# Surrogate-model predictions for materials that may not exist (not calculations)

- SnGe (25% Ge)/SiGe (75% Ge) heterojunction, pseudomorphic on Ge(001): ML-HSE06 + SOC (remark: this method failed a lab check) E_v(first layer) - E_v(second layer) 0.62 eV
- In0.6875Ga0.3125As/AlAs0.3125P0.375Sb0.3125 on InP(001): ML-HSE06 + SOC (remark: this method failed a lab check) E_v(first layer) - E_v(second layer) 0.19 eV
- InAs/In0.4375Al0.0625Ga0.5As on InP(001): ML-HSE06 + SOC (remark: this method failed a lab check) E_v(first layer) - E_v(second layer) 0.16 eV
- Al0.3125Ga0.6875Sb/AlAs0.25Sb0.75 on In0.25Al0.75Sb(110): ML-HSE06 + SOC (remark: this method failed a lab check) E_v(first layer) - E_v(second layer) 0.36 eV
- Ge0.90625Sn0.09375/Al0.125Ga0.875As0.9375P0.0625 on GaAs(001): ML-HSE06 + SOC (remark: this method failed a lab check) E_v(first layer) - E_v(second layer) 0.88 eV
- In0.125Ga0.875As0.1875P0.8125/AlAsP (43.75% P) heterojunction, pseudomorphic on GaAs(001): ML-HSE06 + SOC (remark: this method failed a lab check) E_v(first layer) - E_v(second layer) 0.45 eV
- ZnCdSe (50% Zn)/InAlAs (62.5% In) heterojunction, pseudomorphic on InP0.9375Sb0.0625(110): ML-HSE06 + SOC (remark: this method failed a lab check) E_v(first layer) - E_v(second layer) -0.74 eV
- Ge/In0.5Al0.3125Ga0.1875P heterojunction, pseudomorphic on Si0.25Ge0.75(001): ML-HSE06 + SOC (remark: this method failed a lab check) E_v(first layer) - E_v(second layer) 1.19 eV
- Hg0.125Mg0.875Se0.25Te0.75/Hg0.5625Cd0.4375Se on Zn0.625Cd0.375Se(001): ML-HSE06 + SOC (remark: this method failed a lab check) E_v(first layer) - E_v(second layer) 0.01 eV
- InGaAs (37.5% In)/Al0.1875Ga0.8125As0.25P0.75 heterojunction, pseudomorphic on InAs(001): ML-HSE06 + SOC (remark: this method failed a lab check) E_v(first layer) - E_v(second layer) 0.09 eV
- AlAs/Al0.5Ga0.5As0.375Sb0.625 heterojunction, pseudomorphic on GaAs(001): ML-HSE06 + SOC (remark: this method failed a lab check) E_v(first layer) - E_v(second layer) -1.20 eV
- InGaAs (12.5% In)/GaP heterojunction, pseudomorphic on GaP0.5Sb0.5(001): ML-HSE06 + SOC (remark: this method failed a lab check) E_v(first layer) - E_v(second layer) 0.19 eV
- InAs/InGaP (93.75% In) heterojunction, pseudomorphic on AlAs0.75Sb0.25(001): ML-HSE06 + SOC (remark: this method failed a lab check) E_v(first layer) - E_v(second layer) 0.63 eV
- AlPSb (56.25% Sb)/InAs heterojunction, pseudomorphic on AlSb(001): ML-HSE06 + SOC (remark: this method failed a lab check) E_v(first layer) - E_v(second layer) 0.05 eV
- InAsP (43.75% P)/GaAsP (6.25% P) heterojunction, pseudomorphic on Ge(110): ML-HSE06 + SOC (remark: this method failed a lab check) E_v(first layer) - E_v(second layer) 0.22 eV
- Zn0.875Mg0.125Se0.625Te0.375/MgSeTe (37.5% Te) heterojunction, pseudomorphic on GaSb(001): ML-HSE06 + SOC (remark: this method failed a lab check) E_v(first layer) - E_v(second layer) 0.62 eV
- GaSb/In0.125Ga0.875As0.3125Sb0.6875 heterojunction, pseudomorphic on GaAs(110): ML-HSE06 + SOC (remark: this method failed a lab check) E_v(first layer) - E_v(second layer) 0.22 eV
- GaAsSb (75% Sb)/InAsP (43.75% P) heterojunction, pseudomorphic on GaAs(001): ML-HSE06 + SOC (remark: this method failed a lab check) E_v(first layer) - E_v(second layer) 0.80 eV
- In0.75Al0.25As0.375Sb0.625/InAsP (56.25% P) heterojunction, pseudomorphic on GaP(001): ML-HSE06 + SOC (remark: this method failed a lab check) E_v(first layer) - E_v(second layer) 0.95 eV
- In0.375Al0.625P/Al0.125Ga0.875Sb on InAs(110): ML-HSE06 + SOC (remark: this method failed a lab check) E_v(first layer) - E_v(second layer) -0.98 eV
- InAlP (37.5% In)/Al0.5Ga0.5As0.5625P0.4375 heterojunction, pseudomorphic on Si0.59Ge0.41(001): ML-HSE06 + SOC (remark: this method failed a lab check) E_v(first layer) - E_v(second layer) -0.32 eV
- SiGe (93.75% Ge)/GaPSb (43.75% Sb) heterojunction, pseudomorphic on Si0.25Ge0.75(001): ML-HSE06 + SOC (remark: this method failed a lab check) E_v(first layer) - E_v(second layer) 0.19 eV
- ZnTe/Al0.5Ga0.5As on AlP(001): ML-HSE06 + SOC (remark: this method failed a lab check) E_v(first layer) - E_v(second layer) 0.65 eV
- ZnS0.1875Te0.8125/In0.75Al0.25As0.4375P0.5625 on GaSb(110): ML-HSE06 + SOC (remark: this method failed a lab check) E_v(first layer) - E_v(second layer) 0.03 eV